ML estimates for materials that may not exist (not first-principles results).

When a Pm dopant on a Fe site in LiFeCO3 (P21/c, monoclinic) is calculated with ML-DD-RSH-CAM (remark: further charges may be stable; 4f levels left out), the (+/0) CTL below the CBM is 2.45 eV.

When a Mg dopant on a Cu site in Cu2In2Te3S (C2, monoclinic) is calculated with ML-r²SCAN+rVV10 with HSE06 band edges (remark: further charges may be stable), the (+/0) CTL below the CBM is 0.02 eV.

When an O dopant on a F site in magnesium difluoride (P42/mnm, tetragonal) is calculated with ML-DD-RSH-CAM (remark: further charges may be stable), the (+/0) CTL below the CBM is 8.54 eV.

When a Pt antisite on the Ca site in La2CaPtO6 (P21/c, monoclinic) is calculated with ML-DD-RSH-CAM (remark: further charges may be stable), the (+/0) CTL below the CBM is 2.48 eV.

When F on O's site in Mg2SiO4 (Fd-3m) is calculated with ML-r²SCAN with HSE06 band edges (remark: further charges may be stable), the (+/0) CTL below the CBM is 1.26 eV.

When a vacant As site in Zn2Sn2As3P (C2, monoclinic) is calculated with ML-DD-RSH-CAM (remark: further charges may be stable), the (+/0) CTL below the CBM is 0.51 eV.

We ran ML-HSE on N on Ga's site in GaAlN2 (P1) (remark: further charges may be stable) and found that its (+/0) CTL below the CBM is 2.14 eV.

We ran ML-DD-RSH-CAM on a N dopant on an O site in Rb3Sr12La2Au3O22 (P43212, tetragonal) (remark: further charges may be stable) and found that its (+/0) CTL below the CBM is 2.85 eV.

We ran ML-HSE on a N dopant on an O site in LiGeBO4 (I-4, tetragonal) (remark: further charges may be stable) and found that its (+/0) CTL below the CBM is 5.43 eV.

When a Mg dopant on a Cu site in CuPO4 (Cc, monoclinic) is calculated with ML-DD-RSH-CAM (remark: further charges may be stable), the (+/0) CTL below the CBM is 2.12 eV.

When a Tb antisite on the Sr site in SrTbF5 (C2/c, monoclinic) is calculated with ML-r²SCAN with HSE06 band edges (remark: further charges may be stable; 4f levels left out), the (+/0) CTL below the CBM is 1.17 eV.

We ran ML-r²SCAN with HSE06 band edges on a vacant Ga site in HgGaO2 (C2/m, monoclinic) (remark: further charges may be stable) and found that its (+/0) CTL below the CBM is 1.19 eV.

We ran ML-r²SCAN with HSE06 band edges on an O dopant on an As site in RhSbAs (P21/c, monoclinic) (remark: further charges may be stable) and found that its (+/0) CTL below the CBM is 0.25 eV.

We ran ML-HSE on W on Ta's site in Y3TaO7 (C2221) (remark: further charges may be stable) and found that its (+/0) CTL below the CBM is 1.94 eV.

We ran ML-HSE on a Mn dopant on a Mg site in ordered MgBr0.5Cl1.5 (R-3m, rhombohedral) (remark: further charges may be stable) and found that its (+/0) CTL below the CBM is 5.38 eV.

When a Sr dopant on an Ag site in AgZnInTe3 (Cm, monoclinic) is calculated with ML-HSE (remark: further charges may be stable), the (+/0) CTL below the CBM is 0.00 eV.

When a Pt dopant on a Cu site in Cu2HgSiTe4 (I-42m, tetragonal) is calculated with ML-HSE (remark: further charges may be stable), the (+/0) CTL below the CBM is 0.46 eV.

When a Sn dopant on an In site in ordered In0.25Al0.75As (P-43m, cubic) is calculated with ML-r²SCAN with HSE06 band edges (remark: further charges may be stable), the (+/0) CTL below the CBM is 0.12 eV.

We ran ML-HSE on a Sb dopant on a Ge site in Ba2Ge (Pnma, orthorhombic) (remark: further charges may be stable) and found that its (+/0) CTL below the CBM is 0.00 eV.

We ran ML-r²SCAN+rVV10 with HSE06 band edges on Br on Se's site in Se (P3121) (remark: further charges may be stable) and found that its (+/0) CTL below the CBM is 0.97 eV.

We ran ML-HSE on an Yb dopant on a Ca site in Ca2Ge3O8 (C2/m, monoclinic) (remark: further charges may be stable) and found that its (+/0) CTL below the CBM is 1.46 eV.

We ran ML-HSE on Ir on Be's site in BeSe (P63mc) (remark: further charges may be stable) and found that its (+/0) CTL below the CBM is 2.69 eV.

When a Sb antisite on the La site in LaAlSb2 (P-4m2, tetragonal) is calculated with ML-r²SCAN+rVV10 with HSE06 band edges (remark: further charges may be stable), the (+/0) CTL below the CBM is 0.42 eV.

When a Zr dopant on a Sc site in ScGa3S6 (R3, rhombohedral) is calculated with ML-HSE (remark: further charges may be stable), the (+/0) CTL below the CBM is 0.21 eV.